A fitted model's guesses for real and hypothetical materials (not first-principles results):

[ML-r2SCAN+rVV10] Se17H8F3Cl5 [P-1]: distance to the next valence band = 0.026 eV
[ML-r2SCAN+rVV10] VOCl3 [Pc]: distance to the next valence band = 0.002 eV
[ML-r2SCAN+rVV10] TlI2Cl [Pnna]: distance to the next valence band = 0.003 eV
[ML-r²SCAN] Zn3CaO4 [Pmn2_1]: distance to the next valence band = 0.004 eV
[ML-r2SCAN+rVV10] Si15Br13FSb2O3 [P-1]: distance to the next valence band = 0.015 eV
[ML-r²SCAN] Rh3KFr2F12 [I4_1/acd]: distance to the next valence band = 0.001 eV
[ML-r2SCAN+rVV10] RbAlSnS4 [I-4]: distance to the next valence band = 0.045 eV
[ML-r²SCAN] Sn2SiS6 [Ibam]: distance to the next valence band = 0.053 eV
[ML-r²SCAN] NaMg3H2As3S12 [C2/c]: distance to the next valence band = 0.002 eV
[ML-r²SCAN] CaSeO4 [I41/a]: distance to the next valence band = 0.000 eV
[ML-r2SCAN+rVV10] Si12H8BrF3P2Te3 [P-1]: distance to the next valence band = 0.114 eV
[ML-r2SCAN+rVV10] B8H18I4Si2 [P-1]: distance to the next valence band = 0.103 eV